{"compound": "Sr3CaSiC", "space_group": "#156", "system": "(10-14) slab, from the bulk band edges", "method": "ML-HSE06 hybrid DFT", "E_vac − E_VBM [eV]": 2.62}
{"compound": "GaSb0.1875As0.8125/AlP0.1875As0.8125 interface (substrate: GaAs(001))", "method": "ML-HSE06 + SOC", "remark": "this method failed a lab check", "VBO (GaAs0.8125Sb0.1875 − AlAs0.8125P0.1875) [eV]": 0.97}
{"compound": "ordered Ga0.2Al0.8N", "space_group": "#4", "method": "ML-r2SCAN meta-GGA", "remark": "without LO-TO splitting", "ω_max(Γ) [cm^-1]": 779}
{"compound": "SrIn2Se4", "space_group": "Fddd", "system": "interstitial Se", "method": "ML-r2SCAN+rVV10 with HSE06 band edges", "remark": "further charges may be stable", "(+/0) CTL above the VBM [eV]": 0.52}
{"compound": "MgNi2Sn2BiRu2", "space_group": "#216", "method": "ML-r2SCAN meta-GGA", "predicted E_gap [eV]": 0.00}
{"compound": "Pb16Ti15TaO48", "space_group": "I4mm", "method": "ML-r2SCAN meta-GGA", "rigidity modulus [GPa]": 45.3}
{"compound": "barium aluminum arsenide Ba3AlAs3", "space_group": "#64", "system": "neutral Al monovacancy (V_Al), Al-rich limit", "method": "ML-r2SCAN+rVV10", "formation energy [eV]": 3.20}
{"compound": "WIr3/6H-SiC(000-1) Schottky contact", "method": "ML-r2SCAN meta-GGA", "γ_int [J m⁻²]": 1.08}
{"compound": "copper mercury gallium selenide CuHg2GaSe4", "space_group": "#121", "system": "(102) slab", "method": "ML-r2SCAN meta-GGA", "γ_surf [J m⁻²]": 0.28}
{"compound": "ordered CaSe0.5S0.5", "space_group": "#166", "system": "at T = 300 K", "method": "ML-r2SCAN+rVV10", "monoisotopic lattice thermal conductivity [W/(m·K)]": 11.0}
{"compound": "silver gallium selenide AgGaSe2", "space_group": "#115", "method": "ML-r2SCAN+rVV10", "remark": "without LO-TO splitting", "ω_max(Γ) [cm^-1]": 259}
{"compound": "a-Si19Sb39S42", "method": "ML-r2SCAN+D3", "remark": "a learned potential made the glass", "predicted Eg (without band tails) [eV]": 1.56}
{"compound": "copper iron scandium oxide Cu2FeSc2O6", "space_group": "#10", "method": "ML-r2SCAN+U", "rigidity modulus [GPa]": 45.7}
{"compound": "CdInSbTe", "space_group": "#160", "system": "Cd-site Ag (Ag_Cd), at the chemical potential limit most favorable to the defect", "method": "ML-r2SCAN+rVV10 with HSE06 band edges", "remark": "further charges may be stable", "ΔHf (EF = E_VBM + Eg/2) [eV]": 0.44}
{"compound": "SiB", "space_group": "P-6m2", "system": "neutral Si vacancy, Si-rich", "method": "ML-r2SCAN meta-GGA", "formation energy [eV]": 1.65}
{"compound": "a-Ge17Sb14Se69", "method": "ML-r2SCAN+D3", "remark": "a learned potential made the glass", "formation energy [eV/atom]": -0.15}